Rough figures, taken from calculations and perturbed at random.

In this work, the grain boundary segregation free energy for In in Ru at 400 K at the approximate r2SCAN level is about -0.8 eV.
Modelling Y-doped Mo at 550 K with approximate r2SCAN, one finds that the grain boundary segregation free energy is -1.2 eV.
Approximate r2SCAN puts the grain boundary segregation free energy for Ta-doped Pd at 600 K at about 0.00 eV.
Turning to Pb-doped Cu at 700 K, the approximate r2SCAN grain boundary segregation free energy amounts to -0.7 eV.
